Surrogate-model predictions

We ran surrogate r2SCAN+rVV10 on TaON(100) (P21/c)/Ba4As2O(001) (I4/mmm) and found that its work per unit area to separate the interface into two free surfaces is 1.01 J m⁻².
We ran surrogate r2SCAN+rVV10 on YB6(111) (Pm-3m)/BaSnO3(100) (Pm-3m) (remark: this method failed a lab check: work of separation) and found that its work per unit area to separate the interface into two free surfaces is 1.85 J m⁻².
We ran surrogate r2SCAN+rVV10 on Ag(111) (Fm-3m)/SrAgP(0001) (P63/mmc) (remark: this method failed a lab check: work of separation) and found that its work per unit area to separate the interface into two free surfaces is 1.22 J m⁻².
When Ru(0001) (P63/mmc)/ThN(111) (Fm-3m) is calculated with surrogate r2SCAN+rVV10, the work per unit area to separate the interface into two free surfaces is 4.42 J m⁻².
We ran surrogate r2SCAN+rVV10 on Fm-3m NbN(100) on C2/c Li3TaO4(001) (remark: this method failed a lab check: work of separation) and found that its work per unit area to separate the interface into two free surfaces is 2.44 J m⁻².
When Pm-3m LuPd(110) on P63/mmc Nb2AlC(10-10) is calculated with surrogate r2SCAN+rVV10, the work per unit area to separate the interface into two free surfaces is 2.02 J m⁻².
We ran surrogate r2SCAN+rVV10 on MnF2(100) (P42/mnm)/BaSnF6(11-20) (R-3) and found that its work per unit area to separate the interface into two free surfaces is 0.55 J m⁻².
When ZrGe2(021) (Cmcm)/ZrSi2(021) (Cmcm) is calculated with surrogate r2SCAN+rVV10, the work per unit area to separate the interface into two free surfaces is 2.97 J m⁻².
When TmMg(100) (Pm-3m)/Ta2B(101) (I4/mcm) is calculated with surrogate r2SCAN+rVV10, the work per unit area to separate the interface into two free surfaces is 3.45 J m⁻².
We ran surrogate r2SCAN+rVV10 on LaNi2(110) (Fd-3m)/Ni(100) (Fm-3m) and found that its work per unit area to separate the interface into two free surfaces is 3.9 J m⁻².
We ran surrogate r2SCAN+rVV10 on PdTe(10-11) (P63/mmc)/Hf2Ge(101) (I4/mcm) and found that its work per unit area to separate the interface into two free surfaces is 2.57 J m⁻².
When NiB(111) (Cmcm)/Al(100) (Fm-3m) is calculated with surrogate r2SCAN+rVV10, the work per unit area to separate the interface into two free surfaces is 2.68 J m⁻².
When Nb(110) (Im-3m)/Gd2BiO2(001) (I4/mmm) is calculated with surrogate r2SCAN+rVV10, the work per unit area to separate the interface into two free surfaces is 2.86 J m⁻².
We ran surrogate r2SCAN+rVV10 on Cu(111) (Fm-3m)/Cu2SnTe3(101) (Imm2) and found that its work per unit area to separate the interface into two free surfaces is 1.52 J m⁻².
We ran surrogate r2SCAN+rVV10 on HgIn(10-14) (R-3m)/CaSe(100) (Fm-3m) (remark: this method failed a lab check: work of separation) and found that its work per unit area to separate the interface into two free surfaces is 0.53 J m⁻².
We ran surrogate r2SCAN+rVV10 on ScSb(100) (Fm-3m)/AgGaSe2(110) (I-42d) (remark: this method failed a lab check: work of separation) and found that its work per unit area to separate the interface into two free surfaces is 0.76 J m⁻².